Surrogate-model predictions

surrogate DFT-HSE06 predicts that the Ca(In)–Zn(In) pair in bixbyite indium(III) oxide (remark: shallow levels aren't counted) has a (-/2-) level relative to the valence band maximum of 1.5 eV. estimated DFT-HSE06 gives the As(C)–Te(C) pair in diamond (carbon) a binding energy Eb for As(C)× + Te(C)× + e⁻ → (As(C)–Te(C))′ (positive = bound) of 1.7 eV. ML-estimated DFT-HSE06 gives the Ge(Si)–Sn(Si) pair in beta-silicon nitride a binding energy Eb for Ge(Si)× + Sn(Si)× → (Ge(Si)–Sn(Si))× (positive = bound) of -0.09 eV. estimated DFT-HSE06 gives the Al(C)–P(C) pair in 4H-silicon carbide a binding energy Eb for Al(C)′ + P(C)• → (Al(C)–P(C))× (positive = bound) of 0.33 eV. ML-predicted DFT-HSE06 predicts that the As(Ge)–Na(i) pair in diamond-cubic germanium (#227) (remark: shallow levels aren't counted) has a (2+/0) level relative to the valence band maximum of 0.54 eV. ML-DFT-HSE06 gives the As(N)–K(i) pair in wurtzite gallium nitride a binding energy Eb for As(N)× + K(i)• → (As(N)–K(i))• (positive = bound) of 0.19 eV. ML-DFT-HSE06 predicts that the Lu(In)–Mg(Ga) pair in CuAu-I ordered GaInAs2 (#115) (an ordered alloy) has a binding energy Eb for neutral pair from neutral constituents (positive = bound) of -0.03 eV. ML-estimated DFT-r2SCAN gives diffusion of interstitial C in aluminum arsenide (#216) (zinc-blende, q=+2) a migration barrier of 1 eV.